Within ML-r2SCAN+SOC, P2O5 (P2/m) is found to have a conduction spin splitting coefficient α of 0.0000 eV Å.

Within ML-r2SCAN+SOC, LiBa2TcH6 (P-3m1) is found to have a conduction spin splitting coefficient α of 0.0000 eV Å.

Within ML-r2SCAN+SOC, Tl2AuBr4 (P4/mmm) is found to have a conduction spin splitting coefficient α of 0.0000 eV Å.

Within ML-r2SCAN+SOC, K2HgTiS4 (Fddd) is found to have a conduction spin splitting coefficient α of 0.0000 eV Å.

orthorhombic Rb₂SrBr₄ (Pbam, orthorhombic) was studied in ML-r2SCAN+SOC, where its conduction spin splitting coefficient α equals 0.0000 eV Å.

LuScTe4 (P21/c) was studied in ML-r2SCAN+SOC, where its conduction spin splitting coefficient α equals 0.0000 eV Å.

Within ML-r2SCAN+SOC, cubic Zr₃Pd₄Sb₄ (P4̄3m, cubic) is found to have a conduction spin splitting coefficient α of 0.1186 eV Å.

monoclinic Li₃MnAlH₉ (P2₁/c, monoclinic) was studied in ML-r2SCAN+SOC, where its conduction spin splitting coefficient α equals 0.0000 eV Å.

Within ML-r2SCAN+SOC, trigonal TlInSiO₄ (P31c, trigonal) is found to have a conduction spin splitting coefficient α of 0.0779 eV Å.

Within ML-r2SCAN+SOC, Ba2ZnO2At2 (I4/mmm) is found to have a conduction spin splitting coefficient α of 0.0000 eV Å.

Within ML-r2SCAN+SOC, monoclinic PdHfF₅ (P2₁/c, monoclinic) is found to have a conduction spin splitting coefficient α of 0.0000 eV Å.

Within ML-r2SCAN+SOC, triclinic Nd₄Ti₃O₁₂ (P1̄, triclinic) is found to have a conduction spin splitting coefficient α of 0.0000 eV Å.

weberite-type Y₃TaO₇ (C222₁, orthorhombic) was studied in ML-r2SCAN+SOC, where its conduction spin splitting coefficient α equals 0.1427 eV Å.

Within ML-r2SCAN+SOC, Mg2SbN3 (Pbcm) is found to have a conduction spin splitting coefficient α of 0.0000 eV Å.

Within ML-r2SCAN+SOC, hexagonal BaZn(CO₃)F₂ (P6₃/m, hexagonal) is found to have a conduction spin splitting coefficient α of 0.0000 eV Å.

Within ML-r2SCAN+SOC, trigonal Sr₂In₂S₅ (P3̄m1, trigonal) is found to have a conduction spin splitting coefficient α of 0.0000 eV Å.

K4Tl2Pd3Se6 (Immm) was studied in ML-r2SCAN+SOC, where its conduction spin splitting coefficient α equals 0.0000 eV Å.

Within ML-r2SCAN+SOC, triclinic ordered Na₀.₅Li₀.₅NbPN (P1, triclinic) is found to have a conduction spin splitting coefficient α of 0.1005 eV Å.

Within ML-r2SCAN+SOC, rhombohedral CsPd₂S₃ (R3̄m, rhombohedral) is found to have a conduction spin splitting coefficient α of 0.0000 eV Å.

Within ML-r2SCAN+SOC, monoclinic NdIrS₂ (P2₁/m, monoclinic) is found to have a conduction spin splitting coefficient α of 0.0000 eV Å.

Within ML-r2SCAN+SOC, rhombohedral Be₂AlPN₄ (R3m, rhombohedral) is found to have a conduction spin splitting coefficient α of 0.0136 eV Å.

triclinic C₉H₁₅Ge₃O₆S (P1̄, triclinic) was studied in ML-r2SCAN+SOC, where its conduction spin splitting coefficient α equals 0.0000 eV Å.

monoclinic AgMnI₂ (C2/m, monoclinic) was studied in ML-r2SCAN+SOC, where its conduction spin splitting coefficient α equals 0.0000 eV Å.

Hf7Sn8GeO32 (Fmmm) was studied in ML-r2SCAN+SOC, where its conduction spin splitting coefficient α equals 0.0000 eV Å.

triclinic K₂SrAg₂F₁₅ (P1, triclinic) was studied in ML-r2SCAN+SOC, where its conduction spin splitting coefficient α equals 0.0573 eV Å.

Within ML-r2SCAN+SOC, hexagonal MgF₂ (P6₃/mmc, hexagonal) is found to have a conduction spin splitting coefficient α of 0.0000 eV Å.

Within ML-r2SCAN+SOC, GeS (Cmcm) is found to have a conduction spin splitting coefficient α of 0.0000 eV Å.

Ge3H5N5O (Cm) was studied in ML-r2SCAN+SOC, where its conduction spin splitting coefficient α equals 0.0695 eV Å.

Within ML-r2SCAN+SOC, K2Sn2USe6 (C2/m) is found to have a conduction spin splitting coefficient α of 0.0000 eV Å.

Si13H13FN2OS (P-1) was studied in ML-r2SCAN+SOC, where its conduction spin splitting coefficient α equals 0.0000 eV Å.

Within ML-r2SCAN+SOC, monoclinic Ba₁₁Ca₆Sb₁₂ (C2/m, monoclinic) is found to have a conduction spin splitting coefficient α of 0.0000 eV Å.

Within ML-r2SCAN+SOC, NaNO3 (Pbca) is found to have a conduction spin splitting coefficient α of 0.0000 eV Å.